* TiTa₁₄V₃C₉(011̄2) surface (space group P3, #143): ML-RPBE DFT (RPBE) adsorption energy for H* -1.09 eV
* NiRhAs₆(010) surface (space group C2/m, #12): an ML model of the study of adsorption in HSE06 (starting from r²SCAN's structures) ΔE_H* (HSE06) -0.32 eV
* Cu3Ga (space group Cmcm), (010) surface: an ML model of the study of adsorption in HSE06 (starting from r²SCAN+rVV10's structures) ΔE_H* (HSE06) -0.14 eV
* NiRh₃(112) surface (space group I4/mmm, #139): ML-RPBE DFT (RPBE) adsorption energy for N* -0.22 eV
* LiGaCr₄S₈(210) surface (space group F4̄3m, #216): an ML model of the study of adsorption in HSE06+D4 (starting from r²SCAN+rVV10's structures) ΔE_H* (HSE06+D4) -0.11 eV
* Fe₄O₄(AsO₄)₃(1̄11) surface (space group P1, #1): an ML model of the study of adsorption in HSE06+D4 (starting from r²SCAN's structures) ΔE_H* (HSE06+D4) -2.29 eV
* H₉Si₃N(001) surface (space group P1̄, #2): ML-RPBE DFT (RPBE) adsorption energy for O* 1.88 eV
* RhZnIn₂(110) surface (space group P4₂/mnm, #136): an ML model of the study of adsorption in HSE06 (starting from r²SCAN's structures) HCOO adsorption energy (HSE06) -1.56 eV
* AcHf₂B₆(112̄2) surface (space group P6/mmm, #191): ML-RPBE DFT (RPBE) adsorption energy for H* -0.94 eV
* Au₂Ir₄ZnSn(010) surface (space group P1, #1): an ML model of the study of adsorption in HSE06 (starting from r²SCAN's structures) ΔE_S* (HSE06) -0.47 eV
* Ti₂FeCoSi(152) surface (space group Imm2, #44): an ML model of the study of adsorption in HSE06+D4 (starting from r²SCAN's structures) HSE06-D4 adsorption energy of OH -2.10 eV
* Sr3Ti2O7 (space group Ccce), (111) surface: an ML model of the study of adsorption in HSE06+D4 (starting from r²SCAN's structures) ΔE_F* (HSE06+D4) 0.34 eV
* LaCu₆Au₆(001) surface (space group Immm, #71): ML-RPBE DFT (RPBE) adsorption energy for O* 0.33 eV
* Ni2SeSi6 (space group Immm), (010) surface: ML-RPBE adsorption energy of CO calculated with the RPBE functional -0.47 eV
* Ca₂Ba₅O₇(010) surface (space group Cc, #9): ML-RPBE DFT (RPBE) adsorption energy for H* 0.00 eV
* AlMo₄Te₈(001) surface (space group Pmma, #51): ML-RPBE adsorption energy of OH calculated with the RPBE functional -0.18 eV
* La₄SnSbN(021) surface (space group Cmcm, #63): ML-BEEF-vdW, on RPBE's structures E_ads(H) from BEEF-vdW -0.80 eV
* FeCoP6 (space group C2/m), (100) surface: ML-r2SCAN DFT-r2SCAN adsorption energy of atomic sulfur -0.69 eV
* Cu₇SnS₈(110) surface (space group F4̄3m, #216): ML-r2SCAN DFT-r2SCAN adsorption energy of atomic hydrogen -0.67 eV
* NbAg₆S₈(001) surface (space group P1̄, #2): ML-RPBE DFT (RPBE) adsorption energy for O* 1.76 eV
* TaCoGe (space group Pnma), (010) surface: ML-RPBE DFT (RPBE) adsorption energy for O* -1.65 eV
* Ho₃CrC₃(111) surface (space group Cmcm, #63): ML-RPBE DFT (RPBE) adsorption energy for Cl* -2.78 eV
* BaGa₆(201) surface (space group P4/nbm, #125): an ML model of the study of adsorption in HSE06+D4 (starting from r²SCAN's structures) HSE06-D4 adsorption energy of CO -0.63 eV
* OsRh₂Pt(103) surface (space group I4/mmm, #139): ML-RPBE DFT (RPBE) adsorption energy for O* -0.02 eV
* KGe₂Si₅Sb(011̄8) surface (space group R3m, #160): an ML model of the study of adsorption in HSE06+D4 (starting from r²SCAN's structures) ΔE_O* (HSE06+D4) -1.23 eV
* Co₄Ag₃Sn(110) surface (space group Im3̄m, #229): ML-r2SCAN DFT-r2SCAN adsorption energy of atomic fluorine -0.71 eV
* ZrPtCu(112) surface (space group I4/mcm, #140): ML-RPBE DFT (RPBE) adsorption energy for O* -1.21 eV
* SiNi12B3 (space group R-3), (0001) surface: an ML model of the study of adsorption in HSE06 (starting from r²SCAN's structures) ΔE_N* (HSE06) -0.14 eV
* Rh3ZnAs2 (space group Cmmm), (001) surface: ML-RPBE DFT (RPBE) adsorption energy for H* -0.19 eV
* Ni₂YZn(110) surface (space group Fm3̄m, #225): ML-RPBE DFT (RPBE) adsorption energy for H* -0.63 eV
* Ca4SnSb3 (space group P3m1), (10-11) surface: ML-r2SCAN DFT-r2SCAN adsorption energy of atomic hydrogen -0.30 eV
* NbAu₃(110) surface (space group P4₂/nmc, #137): ML-RPBE adsorption energy of CH₃ calculated with the RPBE functional 0.69 eV